Approximate values: calculated results with some random noise added.

Applied to CH on GaGeTe (remark: this method failed a lab check: barrier for holes), approximate r²SCAN+rVV10 with HSE06 band edges gives the VBM of GaGeTe relative to CH as about 0.1 eV.
We consider the WSTe/MoTeSe vdW heterojunction (remark: this method failed a lab check: barrier for holes), for which the approximate r²SCAN+rVV10 with HSE06 band edges VBM of MoTeSe relative to WSTe is about -1.09 eV.
The VBM of TeO2 relative to MoSe2 that approximate r²SCAN+rVV10 with HSE06 band edges assigns to the MoSe2/TeO2 vdW heterojunction (remark: this method failed a lab check: barrier for holes) is -0.88 eV.
Estimated VBM of ZrSeS relative to Mo0.75W0.25Te2 for the W0.25Mo0.75Te2/ZrSeS vdW heterojunction (remark: unreliable, as it has next to no gap; this method failed a lab check: barrier for holes) (approximate r²SCAN+rVV10 with HSE06 band edges): about -1.1 eV.
Approximate r²SCAN+rVV10 with HSE06 band edges | PbO on BN (remark: this method failed a lab check: barrier for holes) | VBM of BN relative to PbO | about -1.33 eV
The approximate r²SCAN+rVV10 with HSE06 band edges prediction for the VBM of HfS3 relative to In2Se3-oct of the In2Se3-oct/HfS3 vdW heterojunction (remark: this method failed a lab check: barrier for holes) is 0.8 eV.
Q: What is the approximate r²SCAN+rVV10 with HSE06 band edges VBM of HfSe3 relative to MoSi2N4 for the MoSi2N4/HfSe3 vdW heterojunction (remark: this method failed a lab check: barrier for holes)? A: about 0.4 eV.
This section concerns the W0.75Mo0.25Te2/HfS2 vdW heterojunction (remark: unreliable, as it has next to no gap; this method failed a lab check: barrier for holes), whose VBM of HfS2 relative to Mo0.25W0.75Te2 in approximate r²SCAN+rVV10 with HSE06 band edges is about -1.73 eV.
For the SnO/MoSeTe vdW heterojunction (remark: this method failed a lab check: barrier for holes), the VBM of MoSeTe relative to SnO at the approximate r²SCAN+rVV10 with HSE06 band edges level of theory is 0.98 eV.
Note on the CaFI/BiI3 vdW heterojunction (remark: this method failed a lab check: barrier for holes): VBM of BiI3 relative to CaFI with approximate r²SCAN+rVV10 with HSE06 band edges is 0.1 eV.
The approximate r²SCAN+rVV10 with HSE06 band edges prediction for the VBM of SnSe2 relative to BiOBr of the BiOBr/SnSe2 vdW heterojunction (remark: this method failed a lab check: barrier for holes) is about 1.33 eV.
Property: VBM of PtSeTe relative to ZrSe2; system: the ZrSe2/PtSeTe vdW heterojunction (remark: unreliable, as it has next to no gap; this method failed a lab check: barrier for holes); approximate r²SCAN+rVV10 with HSE06 band edges value: about 1.1 eV.
